Calculated results with some random noise added

approximate r2SCAN gives the 0 state of Ge(i) in rock-salt MgO a migration enthalpy (within the (1 1 1) plane) of 0.43 eV. approximate HSE06 gives Al on Y's site next to Zr on Y's site in bixbyite Y2O3 a Fermi-level-dependent binding energy at the host's own trapped hole's level of -0.9 eV. approximate HSE06 gives a complex of a C_O substitution and F replacing an O atom in α-Al2O3 a binding energy (attraction positive) for C_O(-2) + F_O(-1) → C_O–F_O(-3) of 1.65 eV. approximate HSE06 gives a phosphorus atom occupying an indium site paired with phosphorus replacing an indium atom in zinc-blende InP a binding energy (Fermi level at the conduction band's bottom) of 1.22 eV. approximate HSE06 predicts that the Ti_Hf-Y_Hf pair in HfZrO4 in Pc (an ordered alloy) has a binding energy (attraction positive) for Ti_Hf(0) + Y_Hf(-1) → Ti_Hf–Y_Hf(-1) of 0.62 eV. approximate HSE06 gives S on Si's site next to Sn on Si's site in silicon a complex binding energy for total charge 0 of 0.69 eV. approximate HSE06 gives Al in place of one Si atom paired with substitutional C on the Si sublattice in 4H-SiC a binding energy (positive if they attract) (Al_Si(-1) + C_Si(0) → Al_Si–C_Si(-1)) of 0.2 eV. approximate HSE06 gives the F_O-V_N complex in sinoite (Si2N2O) (remark: F_O–v_N(0) can rearrange into a lower defect; F_O–v_N can rearrange into a lower defect) an energy of the 0/-1 transition above the valence band top of 4.52 eV. approximate HSE06 gives a vacancy on the As site next to a H_i interstitial in zinc-blende AlAs in F-43m a pair binding energy for a Fermi level at mid-gap of 1.94 eV. approximate HSE06 gives Ca on the La site in rhombohedral LaAlO3 a ε(0/-1) referenced to the valence band edge of -0.06 eV. approximate HSE06 gives H atom at an interstitial site, q = +1 in Cu2O in Pn-3m (cuprite) an activation energy for migration (in all three dimensions) of 0.44 eV. approximate HSE06 predicts that Mg at a site normally held by Si directly beside Hf occupying one Si site in α-quartz SiO2 has a binding energy when E_F lies at the conduction band's bottom of -0.29 eV.